However they are worded, all statements below give machine-learned estimates of the named method's results, not calculations or measurements. Some random noise has been added.

The short answer is that the estimated r²SCAN relaxed film-substrate work of separation for Ga(010) on Nb2O5(111) with magnesium at an areal density of 6.9 nm^-2 trapped beneath the film (remark: not checked against measurements) is 1.7 J/m2.
Result for a layer of Cu(111) on a substrate of MoO2(100) with carbon at a coverage of 0.73 ML sandwiched between them (remark: not checked against measurements), estimated r²SCAN level, relaxed interfacial work of separation: 0.7 J/m2.
If you need the binding energy (positive if they attract) (between neutral defects) for the H-P pair (H<sub>i</sub>–P<sub>Ti</sub>) in anatase TiO<sub>2</sub> (#141), estimated HSE06 gives about 1.0 eV.
Density functional theory with estimated HSE06 puts the Eb for neutral pair from neutral constituents (positive = bound) for Al_Ge–Ru_Ge in α-Ge at -0.3 eV.
Going by estimated r²SCAN, the relaxed separation energy per unit area for Nb2C(01-11) coated with La(001), with 1.2e15 magnesium atoms per square centimetre at the boundary (remark: not checked against measurements) should be 1.6 J/m2.
Estimated relaxed work of adhesion for La(111) bonded to Ti2N(101) with nitrogen at 10.5 atoms per nm² in between (remark: not checked against measurements) (estimated r²SCAN): about 2.6 J/m2.
For an interface holding aluminum at an areal density of 6.8 nm^-2 between W(110) and S-terminated Ti2SC(0001) (remark: this method has passed no lab check, and failed one on pairs that react), the relaxed separation work expected from estimated r2SCAN+rVV10 is 2.3 J/m2.
Within the estimated HSE06 approximation, the pairing energy (energy released on pairing) for neutral defects for a pair made of interstitial vanadium and interstitial vanadium in germanium (Ge) takes the value about 2.03 eV.
Property: binding energy E<sub>b</sub> (neutral defects, > 0 is attractive); system: Ta on Ge's site next to interstitial O in diamond-cubic Ge (Fd-3m); estimated HSE06 value: 1.89 eV.
The value we adopt for the estimated HSE06 interstitial detachment energy (cost of moving the added interstitial far from the cluster, all species neutral) of the complex formed when an interstitial cobalt atom joins a dopant-vacancy complex of composition Ga2V in Ge is about 3.25 eV.
The estimated HSE06 prediction for the pairing energy for neutral defects (isolated defects minus complex) of a palladium–beryllium defect pair (Pd_i–Be_Ga) in zinc-blende gallium(III) phosphide (F-43m) is 1.6 eV.
For reference, the estimated HSE06 E_bind (neutral pair from neutral constituents, energy cost of separating the pair) for a defect pair of an interstitial hafnium atom and an interstitial vanadium atom in alpha-quartz SiO₂ (P3₂21) is 1.49 eV.
With exchange and correlation described by estimated HSE06, the binding energy (positive if they attract) (between neutral defects) for an Y-on-Si substitution next to an interstitial C atom (Y_{Si}–C_{i}) in zinc-blende SiGe (ordered alloy) is 1.5 eV.
Within the estimated r²SCAN approximation, the segregation energy for the Bi_Ge substitutional defect at the W/Ge(111) interface (remark: an idealized interface) takes the value -1.3 eV.
The short answer is that the estimated HSE06 E_b (positive means attraction) for neutral pair from neutral constituents for Sr_Si-Ru_Si in zinc-blende Si₀.₅Ge₀.₅ (F4̄3m, atomically ordered alloy) is 0.7 eV.
